compound & space group & theory & worst-axis resistivity scaling figure of merit ρ$_{0}$ × λ [×10⁻¹⁶ Ω m²] \\
\hline
Rh$_{2}$CuSr$_{3}$Ba & P4/mmm & ML-r²SCAN & 37.2 \\